Pt6PdBi [#63]; ML-r2SCAN; ΔHf: -0.04 eV/atom
bilayer In2SiI2 (group 166); ML-r²SCAN+rVV10 (remark: this method failed a lab check); ideal work of separation: 0.218 J/m^2